compound & space group & case & method & remark & result \\
\hline
ScPd3(110) on a Rh(111) substrate & - & - & ML-r2SCAN+rVV10 & this method failed a lab check & work of separation 4.07 J/m² \\
sodium metaborate & Pbca, orthorhombic & - & ML-r2SCAN meta-GGA & - & static permittivity 5.97 \\
In3La12Y & P-6m2, hexagonal & - & ML-r2SCAN meta-GGA & - & bulk modulus 33.0 GPa \\
bismuth & R-3m, rhombohedral & dilute Ir dopant & ML-r2SCAN+rVV10 & - & heat of solution from its element 1.92 eV \\
Al(110)/LiI(100), lattice match 2 & - & - & ML-r2SCAN+rVV10 with HSE06 band edges & this method failed a lab check & electron barrier 2.62 eV \\
CsPd2S3 & R-3m, rhombohedral & - & ML-r2SCAN+rVV10 & - & mean electron mass 0.55 m_e \\
RuPb on amorphous Al2O3 & - & - & ML-r2SCAN meta-GGA & a learned potential made the glass; this method failed a lab check & effective work function 4.14 eV \\
Ba2Ca3As8 & C2/m & - & ML-HSE06 hybrid DFT & - & electronic permittivity 9.4 \\